The following values are all machine-learning estimates of the named functional's results, rather than calculations or measurements. Some random noise has been added.

For a Cr–Fe defect pair (Cr_i–Fe_i) in InGaZnO4 (P2/m, atomically ordered alloy), we find the ML-predicted HSE06 binding energy (positive if they attract) (between neutral defects) to be 1.14 eV.
ML-predicted r2SCAN | Zn occupying one Si site at the plane of contact between NiGa and Si(001) (remark: an idealized interface) | best-site segregation energy (interface minus semiconductor interior) | about -2.0 eV
Checked the ML-predicted r2SCAN solute segregation energy (energy with the dopant at its preferred interface site less that with it in the semiconductor) for Bi on the Si sublattice at the SiGe(110) face beneath a layer of TiAl (remark: an idealized interface) and got -1.1 eV.
System: Ru(0001) deposited over C at 8.6 atoms per nm² on C54-structured TiSi₂(010) (remark: this method has passed no lab check, and failed one on pairs that react); functional: ML-predicted r²SCAN+rVV10; work of separation (relaxed separated slabs minus the joined interface, per unit area, with the impurity on its preferred side): 4.6 J/m^2.
Based on ML-predicted HSE06, the interstitial detachment energy (cost of moving the added interstitial far from the cluster, all species neutral) for the defect in silicon made by adding interstitial Hf to a vacant site bordered by one Te in substitutional positions is estimated at 3.4 eV.
For a vacancy of O next to Pd on In's site in bixbyite In2O3 (Ia-3), we find the ML-predicted HSE06 binding energy (> 0 is attractive) for neutral defects to be 1.2 eV.
For a system consisting of Ti at an interstitial site at the interface of Nb on Si(110) (remark: an idealized interface), the ML-predicted r2SCAN segregation energy (energy change on moving the dopant from inside the semiconductor to its most stable interface site) is -1.7 eV.
In the ML-predicted HSE06 description of interstitial F next to interstitial Zn in diamond cubic Si (Fd-3m), the complex binding energy (neutral pair from neutral constituents, positive means attraction) is 0.8 eV.
With exchange and correlation described by ML-predicted r2SCAN, the interfacial dopant segregation energy for a substitutional Te atom at the plane of contact between YNi and Si(001) (remark: an idealized interface) is about -2.1 eV.
With exchange and correlation described by ML-predicted HSE06, the binding energy (positive if they attract) (between neutral defects) for the Cu_Ge-Nb_Si associate in zinc-blende SiGe (ordered arrangement of the alloy atoms) is about 2.1 eV.
In the case of the Cr-Ca pair (Cr<sub>i</sub>–Ca<sub>Si</sub>) in Si, the association energy for neutral defects (energy released on pairing) from ML-predicted HSE06 is 2.5 eV.
In ML-predicted HSE06, the binding energy (neutral defects, isolated defects minus complex) associated with the Co_B-Sb_N associate in boron nitride (BN) (F-43m) is 3.37 eV.
We consider a vacancy of Hf next to Mn on Hf's site in HfSiO4 (I41/amd), for which the ML-predicted HSE06 binding energy Eb (neutral defects, energy released on pairing) is 2.22 eV.
ML-predicted HSE06 binding energy Eb (energy cost of separating the pair) for neutral defects for the zirconium–gold complex (Zr_Ge–Au_i) in zinc-blende Si0.5Ge0.5 (F-43m, No. 216, ordered alloy): 2.6 eV.
We consider the niobium-lanthanum pair (Nb_Ge–La_Ge) in diamond-cubic Ge (Fd-3m, #227), for which the ML-predicted HSE06 E_bind for neutral defects (positive if bound) is 2.9 eV.
Checked the ML-predicted HSE06 binding energy for neutral defects (positive means attraction) for substitutional C complexed with substitutional Li in diamond cubic elemental silicon and got 1.5 eV.
ML-predicted r2SCAN predicts the interface segregation energy (referenced to the dopant inside the semiconductor, negative if the best interface site attracts it) for Sb at a site normally held by Si at an interface site in the ZrRh₃/Si(001) stack (remark: an idealized interface) to be -0.46 eV.
ML-predicted r2SCAN | Te on a host lattice site at the junction of Y₃Si₅ and Ge(001) (remark: an idealized interface) | segregation energy (negative when the best interface site is more stable than a site inside the semiconductor) | -4.5 eV
